| Formula | Space group | Method | Remark | Result |
|---|---|---|---|---|
| NaB(HPO4)2 | Cc, #9 | ML-DFT (r2SCAN) | - | CBM effective mass 0.5 m₀ |
| K2ReCl5F | I4mm, #107 | ML-r2SCAN+rVV10 and HSE06 | - | electronic dielectric constant 2.9 |
| film of antimony(0001) on TiAl-terminated Ti3AlN(001) | - | ML-r2SCAN+rVV10 | this method failed a lab check | interfacial cleavage energy 1.4 J/m² |
| LaPdIn6 | P4/mmm, #123 | ML-DFT (r2SCAN) | - | Drude plasma frequency 4.3 eV |